# Learned estimates of DFT results for real and hypothetical materials

Task: estimate the ML-r2SCAN+rVV10 result for non-crystalline Al-Ti-Te-O (cation ratio Al:Ti:Te = 57:30:13) (remark: a learned potential made the glass).
Answer: mass density (ρ) 3.83 g/cc